an ML model of a learned potential predicts that amorphous Si77Y18Al5 oxynitride with 26% N has a density of 3.06 g/cm³.
ML-r2SCAN with HSE06's shift predicts that Te18.3Zr8.3Si6.7O66.7 glass (remark: a learned potential made the glass; this method failed a lab check) has a predicted Tauc gap of 3.86 eV.